Properties predicted by machine learning (not first-principles results).

We ran ML-r2SCAN with HSE06 band edges on a N interstitial in monoclinic Mg2TaN3 (space group #12) (growth conditions giving the lowest defect formation energy) (remark: further charges may be stable) and found that its ΔHf (EF = E_VBM + Eg/2) is 4.66 eV.
We ran an ML model of the study of a defect (r2SCAN+rVV10, against HSE06's band edges) on a Pd-on-Sb substitution in monoclinic BiSb7Te12 (space group #12) (remark: further charges may be stable) and found that its defect formation energy (DFE) with EF at the center of the band gap, under defect-favoring growth conditions is 0.63 eV.
When Ru on Cu's site in Cu10Te4S13 (space group Cm) (in the growth that favours it most) is calculated with ML-r2SCAN with HSE06 band edges (remark: further charges may be stable), the ΔHf (EF = E_VBM + Eg/2) is 2.29 eV.
We ran ML-r2SCAN+rVV10 with HSE06 band edges on interstitial H in CdZnTe2 (space group R3m) (in the growth that favours it most) (remark: further charges may be stable) and found that its ΔHf (EF = E_VBM + Eg/2) is 2.01 eV.
When In vacancy in CdIn2SiP4 (space group I-42m) (in the growth that favours it most) is calculated with ML-r2SCAN+rVV10 with HSE06 band edges (remark: further charges may be stable), the ΔHf (EF = E_VBM + Eg/2) is 2.95 eV.
We ran ML-r2SCAN+rVV10 with HSE06 band edges on a Sn-site vacancy in monoclinic Ba5Sr5Sn2Te12 (space group #12) (growth conditions giving the lowest defect formation energy) (remark: further charges may be stable) and found that its ΔHf (EF = E_VBM + Eg/2) is 0.60 eV.
When a Ni-on-Al substitution in orthorhombic aluminum orthotantalate (AlTaO4) (space group #60) is calculated with an ML model of the study of a defect (r2SCAN, against HSE06's band edges, with one trapped carrier's self-interaction removed) (remark: further charges may be stable), the defect formation energy (DFE) with EF at the center of the band gap, under defect-favoring growth conditions is 0.33 eV.
We ran ML-r2SCAN with HSE06 band edges on an O-site vacancy in orthorhombic Fe2BiRu3O9 (space group #60) (growth conditions giving the lowest defect formation energy) (remark: further charges may be stable) and found that its ΔHf (EF = E_VBM + Eg/2) is 1.77 eV.
When an Al-on-Zn substitution in monoclinic Zn2Si2As3P (space group #5) (growth conditions giving the lowest defect formation energy) is calculated with ML-r2SCAN with HSE06 band edges (remark: further charges may be stable), the ΔHf (EF = E_VBM + Eg/2) is 0.50 eV.
We ran ML-r2SCAN+rVV10 with HSE06 band edges on Ni on Sb's site in In3AlSb4 (space group I-42m) (in the growth that favours it most) (remark: further charges may be stable) and found that its ΔHf (EF = E_VBM + Eg/2) is 2.44 eV.
When a Nb-on-Hf substitution in trigonal Hf2(ZrN2)N2 (space group #164) is calculated with an ML model of the study of a defect (r2SCAN, against HSE06's band edges) (remark: further charges may be stable), the defect formation energy (DFE) with EF at the center of the band gap, under defect-favoring growth conditions is 0.38 eV.
We ran ML-r2SCAN with HSE06 band edges on a Sr-on-K substitution in rhombohedral Cs2KAu3As2 (space group #166) (growth conditions giving the lowest defect formation energy) (remark: further charges may be stable) and found that its ΔHf (EF = E_VBM + Eg/2) is 0.46 eV.
When a Ho-on-La substitution in tetragonal LaZnPO (space group #129) (growth conditions giving the lowest defect formation energy) is calculated with ML-r2SCAN with HSE06 band edges (remark: further charges may be stable), the ΔHf (EF = E_VBM + Eg/2) is 0.23 eV.
We ran ML-r2SCAN+rVV10 with HSE06 band edges on a Sb-on-Te substitution in tetragonal AgMg2GaTe4 (space group #121) (growth conditions giving the lowest defect formation energy) (remark: further charges may be stable) and found that its ΔHf (EF = E_VBM + Eg/2) is 1.30 eV.
When a Ga-on-Si substitution in orthorhombic magnesium silicon nitride (MgSiN2) (space group #61) is calculated with an ML model of the study of a defect (r2SCAN, against HSE06's band edges, with one trapped carrier's self-interaction removed) (remark: further charges may be stable), the defect formation energy (DFE) with EF at the center of the band gap, under defect-favoring growth conditions is 0.64 eV.
When an interstitial H atom in orthorhombic zirconium(IV) oxide (ZrO2) (space group #29) (growth conditions giving the lowest defect formation energy) is calculated with ML-r2SCAN with HSE06 band edges (remark: further charges may be stable), the ΔHf (EF = E_VBM + Eg/2) is 0.98 eV.
When an interstitial Zn atom in triclinic BaSn7P10 (space group #1) (growth conditions giving the lowest defect formation energy) is calculated with ML-r2SCAN with HSE06 band edges (remark: further charges may be stable), the ΔHf (EF = E_VBM + Eg/2) is 0.98 eV.
We ran ML-r2SCAN+rVV10 with HSE06 band edges on a Rh-on-Ba substitution in trigonal BaMg2Sb2 (space group #164) (growth conditions giving the lowest defect formation energy) (remark: further charges may be stable) and found that its ΔHf (EF = E_VBM + Eg/2) is 2.26 eV.
When In on Ce's site in CeTaN3 (space group Pnma) is calculated with an ML model of the study of a defect (r2SCAN, against HSE06's band edges) (remark: further charges may be stable), the defect formation energy (DFE) with EF at the center of the band gap, under defect-favoring growth conditions is 2.66 eV.
We ran ML-r2SCAN with HSE06 band edges on an O-on-Cl substitution in orthorhombic CdSbS2Cl (space group #62) (growth conditions giving the lowest defect formation energy) (remark: further charges may be stable) and found that its ΔHf (EF = E_VBM + Eg/2) is 1.04 eV.
We ran ML-r2SCAN with HSE06 band edges on a Mg-site vacancy in hexagonal Mg6Ga2As3N3 (space group #194) (growth conditions giving the lowest defect formation energy) (remark: further charges may be stable) and found that its ΔHf (EF = E_VBM + Eg/2) is 1.52 eV.
When Al on Si's site in Ag2ZnSiS4 (space group R3) (in the growth that favours it most) is calculated with ML-r2SCAN with HSE06 band edges (remark: further charges may be stable), the ΔHf (EF = E_VBM + Eg/2) is -0.04 eV.
When a Mg-site vacancy in tetragonal Mg6SeS4O (space group #123) (growth conditions giving the lowest defect formation energy) is calculated with ML-r2SCAN with HSE06 band edges (remark: further charges may be stable), the ΔHf (EF = E_VBM + Eg/2) is 0.37 eV.
We ran ML-r2SCAN+rVV10 with HSE06 band edges on an interstitial H atom in monoclinic Bi3InSn2Se8 (space group #12) (growth conditions giving the lowest defect formation energy) (remark: further charges may be stable) and found that its ΔHf (EF = E_VBM + Eg/2) is 1.03 eV.